| Compound | Symmetry | System | Functional | E_vac − E_VBM [eV] |
|---|---|---|---|---|
| C₁₃H₁₄N₂(010) surface | #2 | - | ML-r²SCAN+rVV10 | 4.91 |
| ScIn₇N₈(010) surface | #8 | - | ML-r2SCAN | 5.18 |
| ScBi₃O₆(0001) surface | #182 | - | ML-r2SCAN | 4.77 |
| PbCe₂Si₂S₈(13-3) surface | #9 | - | ML-r²SCAN+rVV10 | 4.93 |
| Fr₂NpO₂Br₄(11-1) surface | #14 | - | ML-r2SCAN | 6.17 |
| LaCu3Se3 | P-31m | (11-22) surface | ML-r²SCAN+rVV10 | 4.52 |
| ZnMnGa4Se8 | C2/c | (11-2) surface | ML-r2SCAN | 5.75 |
| Li2TiN2 | Pmma | (001) surface | ML-r2SCAN | 4.06 |